Task: estimate the ML-r²SCAN result for V7Hf6Si7 (space group R3).
Answer: volume per atom 15.6 A^3/atom